## Mn3CuTe4 in P-42m
ML-r2SCAN results
rigidity modulus: 10 GPa

## tetragonal ZrPb2SiO6 in #99
ML-r2SCAN+U results
rigidity modulus: 62 GPa

## Ti5TaSi4 in P4/m
ML-r2SCAN results
rigidity modulus: 112 GPa

## tetragonal MnSiAsSe in #87
ML-r2SCAN results
rigidity modulus: 9 GPa

## tetragonal Zr9Mg3Cu4N16 in #99
ML-r2SCAN results
rigidity modulus: 109 GPa

## In2Sn3S7 in P21/m
ML-r2SCAN+rVV10 results
rigidity modulus: 23 GPa

## rhombohedral Bi6NpCrSc2 in #146
ML-r2SCAN results
rigidity modulus: 22 GPa

## cubic GaNaK2F6 in #225
ML-r2SCAN results
rigidity modulus: 30 GPa

## trigonal Ir3Co3Nb10Zr in #150
ML-r2SCAN results
rigidity modulus: 90 GPa

## cubic ordered Zn1.5Cd1.5GeS7 in #225
ML-r2SCAN+rVV10 results
rigidity modulus: 24 GPa

## tetragonal Dy4Na5Ge4O16Br in #82
ML-r2SCAN results
rigidity modulus: 46 GPa

## orthorhombic Sc5Mg5Sr2 in #47
ML-r2SCAN results
rigidity modulus: 23 GPa